Compound; Space group; System; Method; Remark; Trap level Et − Ev (0/1-) [eV]
monoclinic WBaTeO5Cl2; P2_1/c; oxygen-on-chlorine antisite defect; ML-DD-RSH-CAM; further charges may be stable; 2.23